Rough figures, taken from calculations and perturbed at random

Hf0.5Zr0.5O2 in hafnia's polar orthorhombic form, with Hf and Zr in alternate (001) planes, substitutional Y on the Hf site as a nearest neighbour of Y on the Zr sublattice
functional: approximate HSE06
binding energy, neutral complex from neutral partners: 0.91 eV

cubic BAs, nearest-neighbor pair of interstitial H and C replacing an As atom
functional: approximate HSE06
pair binding energy (C_As(-1) + H_i(+1) → C_As–H_i(0)): 1.99 eV

4H-SiC (P63mc), one O atom in an interstitial position adjacent to a single Al atom replacing Si
functional: approximate HSE06
binding energy of the pair in charge state +1: 1.72 eV

sinoite (Si2N2O), C at a N site beside a B_Si substitution
functional: approximate HSE06
remark: B_Si–C_N can rearrange into a lower defect
association energy for B_Si(0) + C_N(0) → B_Si–C_N(0): 0.73 eV

beta-Ga2O3 (C2/m), Zr at a site normally held by Ga paired with the Fe-on-Ga substitution at nearest-neighbour distance
functional: approximate HSE06
energy lowering upon pairing, Fe_Ga(-1) + Zr_Ga(+1) → Fe_Ga–Zr_Ga(0): 0.97 eV

m-ZrO2, complex of substitutional Mg on the Zr sublattice and a vacancy on the O site
functional: approximate HSE06
remark: the host may rearrange around Mg_Zr–v_O(+2); the host may rearrange around Mg_Zr(+2)
binding energy when E_F lies at the host's own trapped hole's level: 0.78 eV

bulk 2H-MoS2, Se on S's site next to a vacancy of S
functional: approximate HSE06
remark: Se_S–v_S(-1) has its parts in two layers
charge-conserving binding energy for Se_S(0) + v_S(-1) → Se_S–v_S(-1): 0.03 eV

wurtzite GaN, P_N-V_N pair
functional: approximate HSE06
binding energy (positive if they attract) (P_N(0) + v_N(-1) → P_N–v_N(-1)): 1.08 eV